Surrogate-model predictions

With ML-estimated hybrid DFT (HSE06), we obtain for a defect pair of a barium-on-hafnium substitution and an interstitial carbon atom in monoclinic HfO₂ (remark: shallow levels aren't counted) a (2-/3-) charge transition level above the VBM of 4.2 eV.